Surrogate-model predictions

Within ML-estimated HSE06, the Si_Zr-W_Zr pair in monoclinic ZrO2 (space group P21/c) is found to have a binding energy when E_F lies at mid-gap of 0.68 eV.

A nearest-neighbor pair of an extra, interstitial Fe atom and Ni on the Ge site in argutite (GeO2) was studied in ML-estimated HSE06, where its binding energy of the pair in charge state +1 equals 2.42 eV.

Within ML-HSE06, the Be_In substitutional defect as a nearest neighbour of the O vacancy in bixbyite In2O3 is found to have a binding energy (positive if they attract) (Be_In(-1) + v_O(+2) → Be_In–v_O(+1)) of 1.74 eV.

One Co atom in an interstitial position next to substitutional Ge on the Hf site in Hf0.5Zr0.5O2 in hafnia's polar orthorhombic form, with Hf and Zr in alternate (001) planes was studied in estimated HSE06, where its pair binding energy (Ge_Hf(0) + Co_i(+4) → Ge_Hf–Co_i(+4)) equals 0.8 eV.

Within ML-HSE06, Fe on In's site next to Sn on In's site in In0.5Ga0.5As, with In and Ga in alternate (001) planes (the real alloy is mostly random) is found to have a Fermi-level-dependent binding energy at the conduction band's bottom of 0.25 eV.

Within ML-HSE06 hybrid DFT, a defect pair of a S substitutional and a vanadium substitutional in C (space group Fd3̄m) is found to have a binding energy E_b (positive = bound) for (S_C–vanadium_C)•• from S_C•• + vanadium_C× of 0.9 eV.

One Si atom in place of a host Al atom and substitutional K on the Al site on neighbouring sites in wurtzite AlN (space group P63mc) was studied in ML-HSE06, where its binding energy with the Fermi level at mid-gap equals 1.31 eV.

Within ML-HSE06, interstitial Be next to interstitial N in m-HfO2 is found to have a binding energy (positive if they attract) (Be_i(+2) + N_i(+3) → Be_i–N_i(+5)) of -0.83 eV.

A F atom at an interstitial site beside a Ni atom occupying a Mo site in 2H-MoS2 (space group P63/mmc) was studied in ML-HSE06, where its fixed-charge binding energy for Ni_Mo(-2) + F_i(-1) → Ni_Mo–F_i(-3) equals -0.52 eV.

Sb on La's site next to Se on O's site in hexagonal La2O3 was studied in estimated HSE06, where its binding energy for Sb_La(-2) + Se_O(0) → Sb_La–Se_O(-2) equals 0.98 eV.

Within surrogate HSE06, the first-neighbour pair formed by substitutional N on the O site and the Mg_Zn substitutional defect in wurtzite ZnO is found to have a reaction energy gain for Mg_Zn(0) + N_O(+3) → Mg_Zn–N_O(+3) of -0.12 eV.

Li in place of one B atom paired with a Na_B substitution in h-BN (space group P63/mmc) was studied in ML-estimated HSE06, where its fixed-charge binding energy for Li_B(-1) + Na_B(-1) → Li_B–Na_B(-2) equals 1.57 eV.

A Be atom at an interstitial site beside Lu in place of one Ga atom in wurtzite GaN was studied in ML-HSE06, where its complex binding energy with E_F at mid-gap equals 0.36 eV.

Within estimated HSE06, a complex of Zr at a site normally held by Y and one Li atom in an interstitial position at nearest-neighbour separation in cubic Y2O3 (space group Ia-3) is found to have a binding energy, neutral complex from neutral partners of 0.68 eV.

Chlorine on the oxygen site paired with lanthanum on the gallium site in beta-Ga2O3 (space group C2/m) was studied in surrogate HSE06, where its binding energy (positive if they attract) (Cl_O(+1) + La_Ga(+1) → Cl_O–La_Ga(+2)) equals -0.2 eV.

Within estimated HSE06, a complex of Sc on the Al site and substitutional Te on the O sublattice in θ-Al2O3 (space group C2/m) is found to have a binding energy evaluated at the conduction band's bottom of 0.23 eV.

Al at a W site paired with an extra, interstitial Cl atom in bulk 2H-WS2 was studied in ML-HSE06, where its binding energy of the complex formed via Al_W(-1) + Cl_i(+1) → Al_W–Cl_i(0) equals 1.38 eV.

Within ML-predicted HSE06, Ag occupying one Si site immediately neighbouring an extra Si atom between lattice sites in silicon is found to have a binding energy for all-neutral constituents of 3.09 eV.

Ti occupying one W site and Sr substituting for W side by side in bulk 2H-WSe2 was studied in ML-predicted HSE06, where its binding energy (positive if they attract) (Sr_W(-1) + Ti_W(-2) → Sr_W–Ti_W(-3)) equals -0.21 eV.

Interstitial Li next to interstitial N in α-Ge was studied in ML-estimated HSE06, where its energy lowering upon pairing, Li_i(+1) + N_i(0) → Li_i–N_i(+1) equals 0.59 eV.

Within surrogate HSE06, a nearest-neighbor pair of a vacancy on the zinc site and substitutional manganese on the zinc sublattice in InGaZnO4 (space group P2/m) (an ordered alloy) is found to have a binding energy (positive if they attract) (Mn_Zn(0) + v_Zn(0) → Mn_Zn–v_Zn(0)) of 1.08 eV.

A single Mg atom replacing Al as a nearest neighbour of Sn at a site normally held by Al in rhombohedral LaAlO3 was studied in ML-estimated HSE06, where its binding energy of the complex formed via Mg_Al(-1) + Sn_Al(+1) → Mg_Al–Sn_Al(0) equals 0.2 eV.

Within estimated HSE06, the 1NN complex of the P_Si substitutional defect with one Re atom in place of a host Si atom in α-quartz SiO2 is found to have a charge-neutral pair binding energy of 2.03 eV.

Interstitial Fe next to interstitial Ni in wurtzite BeO was studied in ML-predicted HSE06, where its energy gain upon Fe_i(+1) + Ni_i(0) → Fe_i–Ni_i(+1) equals 0.69 eV.

Within ML-estimated HSE06, the Ba_Al-La_Al complex in zinc-blende AlAs (space group F-43m) is found to have a reaction energy gain for Ba_Al(-1) + La_Al(0) → Ba_Al–La_Al(-1) of 0.08 eV.

Within surrogate HSE06, a nearest-neighbor pair of hafnium at a silicon site and silver replacing a silicon atom in sinoite (Si2N2O) is found to have a binding energy of the complex formed via Ag_Si(-2) + Hf_Si(0) → Ag_Si–Hf_Si(-2) of 0.41 eV.

Within ML-estimated HSE06, Ta occupying one Ti site immediately neighbouring the F interstitial in anatase TiO2 is found to have a pair binding energy for a Fermi level at the host's own trapped hole's level of -0.12 eV.

The Hf interstitial and Al occupying one Si site on neighbouring sites in hafnon, HfSiO4 was studied in surrogate HSE06, where its binding energy (positive if they attract) (Al_Si(-1) + Hf_i(-1) → Al_Si–Hf_i(-2)) equals -0.11 eV.

Within ML-HSE06, the nearest-neighbour configuration of the Mo-on-Cd substitution and Ga on the Cd sublattice in zinc-blende CdTe is found to have a pair binding energy at total charge +1 of 0.08 eV.

S on the P sublattice and the Cu_i defect side by side in cubic InP (space group F-43m) was studied in ML-predicted HSE06, where its binding energy of the +2 complex equals -0.37 eV.

Within ML-HSE06, a complex of S substituting for O and an interstitial N atom at nearest-neighbour separation in tetragonal SrTiO3 is found to have an equilibrium binding energy at the host's own trapped hole's level of -0.79 eV.

Within ML-HSE06, the Bi_C-Ca_C complex in 4H-SiC is found to have a binding energy (positive if they attract) (Bi_C(+1) + Ca_C(+1) → Bi_C–Ca_C(+2)) of 0.8 eV.